Properties predicted by machine learning for real and hypothetical materials (not simulated directly):

[ML-r2SCAN] Hf1 O6 Sn2 in Pmn21: formation energy = -2.5 eV per atom
[ML-r2SCAN] a-Al2O3 with a NiSi3 overlayer (remark: a learned potential made the glass; this method failed a lab check): effective work function = 4.1 eV
[ML-r2SCAN+rVV10] P1 S3 Ti3 in I4132, neutral V_Ti center, Ti-rich: formation energy = 3.4 eV
[ML-r2SCAN+rVV10] melt-quenched amorphous SiO2–In2O3 (67.5 mol% SiO2, 32.5 mol% In2O3) (remark: a learned potential made the glass): Young's modulus = 83 GPa
[ML-r2SCAN] a-ZrO2 with a largely disordered CrZn overlayer, with 4.5 interfacial O atoms per nm² (remark: a learned potential made the glass; this method failed a lab check): effective work function = 4.3 eV
[ML-r2SCAN] Al2 Br4 O2 Ti3 in R-3m: shear modulus = 15 GPa
[ML-HSE06] Al1 Ga3 N20 Si12 in Amm2, V_N center (remark: further charges may be stable): transition level above valence band (0/-1) = 3.5 eV
[ML-r2SCAN] Mn1 Sr2(102) slab in Pnma: adsorption energy of OOH by r2SCAN = 1.0 eV
[ML-r2SCAN+rVV10] melt-quenched amorphous HfO2–ZrO2–Al2O3–Nb2O5 (62.1 mol% HfO2, 23 mol% ZrO2, 11.5 mol% Al2O3, 3.4 mol% Nb2O5) (remark: a learned potential made the glass): formation energy = -3.6 eV/atom
[ML-r2SCAN with HSE06 band edges] B9 Mg1 N1 in R-3m, O_N center, in the growth that favours it most (remark: further charges may be stable): formation energy with Fermi level in mid gap = 0.2 eV
[ML-r2SCAN+U and HSE06] Sr(NO3)2 in Fdd2: static dielectric constant = 5.1
[ML-r2SCAN] amorphous SiO2/HfO2 gate stack with 50% Ag–50% Ba oxide dipole layer (remark: a learned potential made the glass; this method failed a lab check; the HfO2 is largely crystalline): threshold shift = -1.22 V
[ML-PBEsol+U] Zr2TaNbO8 in Pm: static dielectric constant = 26
[ML-r2SCAN+rVV10 with HSE06 band edges] tetragonal Sr4As2O(001)/monoclinic ScAl3N4(010) [wurtzite (11-20)]: valence offset (film less substrate) = 2.0 eV
[ML-r2SCAN with HSE06 band edges] BaMgO2 in P3121, N on O's site, in the growth that favours it most (remark: further charges may be stable): formation energy with Fermi level in mid gap = 1.8 eV
[ML-r2SCAN] Au1 F6 Tl1 in R-3: mean electron effective mass = 2.5 electron masses
[ML-r2SCAN] LaAg2O4 in I41/a: mean linear thermal expansion at 300 K = 8 ppm/K
[ML-HSE06] Mg2SnZrN4 in Pmn21, Au on N's site (remark: further charges may be stable): transition level above valence band (0/-1) = 2.8 eV
[ML-DD-RSH-CAM] strontium monotelluride in Fm-3m, V_Te center (remark: further charges may be stable): transition level above valence band (+1/0) = 2.4 eV
[ML-r2SCAN+rVV10 with HSE06 band edges] monolayer SnSe on Sn(100) (remark: this method failed a lab check): electron barrier = 0.7 eV
[an ML model of a calculation of effective masses (r2SCAN on HSE06's structure, without spin-orbit coupling)] Ga3 S1 Te2 in C2/m: mean hole mass = 0.5 mₑ
[ML-r2SCAN] Mg2 Mo1 N11 Zr8 in Immm: resistivity at 300 K = 47 μΩ cm
[ML-r2SCAN] Th4Sc3Si2 in Amm2: formation energy = -0.4 eV per atom
[ML-r2SCAN] Cu4 Ge4 La3(107) slab in Immm: surface energy = 1.1 J/m²
[ML-r2SCAN] Ba1 Ce1 O4 Sr1 in P21: mean electron effective mass = 48 electron masses
[ML-r2SCAN+rVV10] cubic LaSn3(110)/orthorhombic Bi2TeO6(010) stack (remark: this method failed a lab check): work of separation = 2.2 J/m²
[ML-r2SCAN] La1 O6 Sc3 in P63/m: shear modulus = 59 GPa
[ML-HSE06] Co6 In6 Sc1 in P6/mmm: estimated band gap = 0.0 eV
[ML-r2SCAN+rVV10] Ba1 Cd1 S2(101) slab in Pnma: ionization potential = 4.8 eV
[ML-r2SCAN] Ca2 Cr1 Mg1 N4 in Pmmn: mean electron effective mass = 1.3 electron masses
[ML-r2SCAN] Cd2SeTe(110) covered by V: interface energy = 0.5 J/m²
[ML-r2SCAN] AtCdBrCl2 in P4/mbm: electronic permittivity by r2SCAN = 4.4